Ca$_{2}$Si$_{3}$O$_{8}$ (C2/m, monoclinic), (31$\bar{1}$) face, from the bulk band edges by ML-HSE => ionization potential 7.61 eV
amorphous SiO$_{2}$-MgO-Y$_{2}$O$_{3}$ (39.4 mol% MgO and 3.6 mol% Y$_{2}$O$_{3}$, balance SiO$_{2}$) by ML-HSE (remark: a learned potential made the glass) => predicted gap with tail states 5.54 eV
amorphous As$_{74}$Se$_{14}$P$_{12}$ by ML-r²SCAN with HSE06's shift (remark: a learned potential made the glass; this method failed a lab check) => predicted Tauc gap 0.84 eV
Zn$_{3}$In$_{4}$SeS$_{8}$ (P6$_{3}$mc, hexagonal) by ML-r²SCAN+rVV10 => formation energy -0.82 eV per atom
Cs2Th(AsO4)2 (I41/amd), (101) surface by ML-r²SCAN => ionization potential 5.22 eV
Tl$_{2}$PdSb$_{4}$S$_{8}$ (P$\bar{1}$, triclinic) by ML-r²SCAN+rVV10 => shear modulus 10.9 GPa
uranium arsenide U$_{3}$As$_{4}$ (I$\bar{4}$3d, cubic) by ML-r²SCAN => formation energy -1.08 eV per atom
Ti3FeB7 (Cmcm) by ML-r²SCAN => plasma frequency 2.66 eV
strontium manganese ruthenium oxide Sr$_{10}$MnRu$_{4}$O$_{20}$ (I4/mmm, tetragonal), (102) face by ML-r²SCAN => surface energy 1.24 J/m²
Cu$_{3}$Al (001) (Pmmn)/CuBSe$_{2}$ (101) (I$\bar{4}$2d) Schottky contact by ML-r²SCAN+rVV10 with HSE06 band edges (remark: this method failed a lab check) => electron barrier 1.68 eV
LaCrIn$_{3}$Cu$_{2}$Te$_{6}$S (R$\bar{3}$m, rhombohedral) by ML-r²SCAN+rVV10 => predicted band gap 0.00 eV
intermetallic Mo$_{8}$Ru (I4/mmm, tetragonal), (110) face by ML-r²SCAN => work function 4.62 eV
P-3m1 Sb2Te(0001) on Fddd Ag2SO4(001) by ML-r²SCAN+rVV10 with HSE06 band edges (remark: this method failed a lab check) => electron barrier 1.47 eV
BaB$_{2}$P$_{4}$ (Fddd, orthorhombic), vacant phosphorus site, growth conditions giving the lowest defect formation energy by ML-r²SCAN with HSE06 band edges (remark: further charges may be stable) => formation energy with Fermi level in mid gap 2.21 eV
Ag$_{2}$CdSiTe$_{4}$ (I$\bar{4}$2m, tetragonal) by ML-r²SCAN => mean lattice thermal conductivity with one isotope of each element at 300 K by the Boltzmann equation in r2SCAN 0.93 W/(m K)
BaCrCl4 (C2/m) by ML-r²SCAN+U+rVV10 and HSE06 => electronic permittivity 2.89
scandium niobium phosphide ScNb$_{2}$P$_{4}$ (C2/m, monoclinic), (100) face by ML-r²SCAN => work function 4.46 eV
AgZn on O-terminated diamond(110) by ML-r²SCAN with HSE06 band edges (remark: this method failed a lab check) => electron barrier 3.48 eV
NdMn$_{11}$VGa$_{2}$Cu$_{4}$Si$_{2}$ (P4mm, tetragonal) by ML-r²SCAN => plasma frequency 2.28 eV
Sn (100)/Ni$_{2}$Si (100) (Co2Si type) by ML-r²SCAN+rVV10 (remark: this method failed a lab check) => work of separation 2.13 J/m²
intermetallic Co$_{2}$RhBi$_{3}$ (P6$_{3}$/mcm, hexagonal), rhodium–cobalt anti-site defect pair, charge: 0 by ML-r²SCAN => energy to exchange two nearby atoms 0.24 eV
intermetallic AgRhTa$_{3}$ (I4mm, tetragonal) by ML-PBEsol + SOC => resistivity at 300 K 21.9 μΩ cm
C$_{5}$H$_{9}$O$_{4}$PS (Pna2$_{1}$, orthorhombic) by ML-r²SCAN+rVV10 => hole mass 8.4 m_e
CaHgZn2Se4 (I-4) by ML-r²SCAN => formation energy -0.93 eV per atom